Surrogate-model predictions

| Crystal | Theory | Remark | Result |
|---|---|---|---|
| film of trigonal dititanium oxide (0001) on C15 YRh₂(111) | estimated r2SCAN+rVV10 | - | interface separation energy 3.93 J/m^2 |
| film of trigonal platinum diselenide (0001) on α-AlAsO₄(0001) | estimated r2SCAN+rVV10 | this method failed a lab check: work of separation | interface separation energy 0.37 J/m^2 |
| film of rhombohedral antimony(0001) on orthorhombic barium metasilicate (001) | estimated r2SCAN+rVV10 | this method failed a lab check: work of separation | interface separation energy 0.27 J/m^2 |
| film of δ-Ni₂Si(100) on hcp osmium(0001) | estimated r2SCAN+rVV10 | - | interface separation energy 4.43 J/m^2 |
| film of tetragonal PdHg(101) on orthorhombic AlO₂H(100) | estimated r2SCAN+rVV10 | this method failed a lab check: work of separation | interface separation energy 0.36 J/m^2 |
| film of cubic Nb₃Al₂C(100) on tetragonal tantalum arsenide (001) | estimated r2SCAN+rVV10 | - | interface separation energy 4.72 J/m^2 |
| Pm-3m LaPd3(111) on R-3m PdCoO2(0001) | estimated r2SCAN+rVV10 | - | interface separation energy 3.71 J/m^2 |
| film of cubic ceria(111) on layered antiperovskite Na₄OI₂(001) | estimated r2SCAN+rVV10 | - | interface separation energy 0.28 J/m^2 |
| film of anti-ThCr2Si2-type Gd₂BiO₂(103) on zircon-type hafnium silicate (110) | estimated r2SCAN+rVV10 | this method failed a lab check: work of separation | interface separation energy 1.03 J/m^2 |
| film of cubic rubidium selenide (111) on rhombohedral bismuth selenide (0001) | estimated r2SCAN+rVV10 | - | interface separation energy 0.21 J/m^2 |
| film of hexagonal Pt₂Ge(11-21) on L12 ThRh₃(111) | estimated r2SCAN+rVV10 | - | interface separation energy 3.61 J/m^2 |
| film of monoclinic Ni₅Ge₃(100) on rock-salt holmium arsenide (100) | estimated r2SCAN+rVV10 | - | interface separation energy 2 J/m^2 |
| film of hexagonal aluminum nitride (10-10) on orthorhombic scandium aluminate (110) | estimated r2SCAN+rVV10 | - | interface separation energy 2.79 J/m^2 |
| film of tetragonal zirconia(100) on scheelite-type CaZnF₄(001) | estimated r2SCAN+rVV10 | - | interface separation energy 1.25 J/m^2 |
| Pt3Sn(111) on MoO2(−101) (tugarinovite structure) | estimated r2SCAN+rVV10 | this method has passed no lab check, and failed one on pairs that react | work of interfacial separation per unit area 1.21 J/m^2 |
| film of A15 Nb₃Au(110) on rhombohedral SrSn₂As₂(0001) | estimated r2SCAN+rVV10 | - | interface separation energy 2.33 J/m^2 |